Output of a DFT surrogate:

PdCr2Se4 (Fd-3m), Cr and Pd on each other's sites, charge: 0; ML-r²SCAN; energy to exchange two nearby atoms: 0.46 eV
FePd5Pt2 (Pbam, #55); ML-r2SCAN, quasi-harmonic to first order; mean linear thermal expansion at 300 K by r2SCAN: 11.5 10⁻⁶/K
Ti(0001) on an YF3(010) substrate; ML-r2SCAN+rVV10 with HSE06 band edges; electron barrier: 3.08 eV
KYb2F7 (Cmmm, #65); ML-HSE06; predicted band gap: 6.33 eV